Rough figures, taken from calculations and perturbed at random

| Crystal | System | Method | Result |
|---|---|---|---|
| monoclinic HfO2 | 1NN complex of the Cu interstitial with the Sn-on-Hf substitution | approximate HSE06 | position of the +3/+2 level above the VBM 0.05 eV |
| 4H-SiC | nearest-neighbour pair of substitutional Sc on the Si site and substitutional O on the C site | approximate HSE06 | thermodynamic charge transition level (+1/0) from the valence band 2.27 eV |